| Formula | Space group | Case | Theory | Remark | Result |
|---|---|---|---|---|---|
| NiO6ScTe | #102 | - | ML-r2SCAN+U and HSE06 | - | electronic dielectric constant 5.39 |
| KNb0.5Sb0.5O3/LaAlO3 on LaInO3(001) | - | - | an ML model of a dielectric-dependent hybrid + SOC | this method failed a lab check | band offset CBM(LaAlO3) − CBM(KNb0.5Sb0.5O3) 1.19 eV |
| Ca2Cd2Cl5H4Na | #4 | - | ML-r2SCAN | - | predicted E_gap 3.95 eV |
| Bi2In2Sr | #166 | - | ML-r2SCAN+rVV10 | - | ΔHf -0.50 eV per atom |
| NiPd2Pt2Ti | #26 | - | ML-r2SCAN | - | bulk modulus K 215 GPa |
| Fm-3m CaTe(100) on I4/mmm Bi2O2Te(112) | - | - | ML-r2SCAN+rVV10 with HSE06 band edges | - | band offset VBM(CaTe) − VBM(Bi2O2Te) 0.17 eV |
| BiNiY2 | #62 | (001) face | ML-r2SCAN+rVV10 | - | WF 3.39 eV |
| Zn5Au2Al | Pbam | (021) surface | ML-r2SCAN | - | surface energy σ 0.79 J m-2 |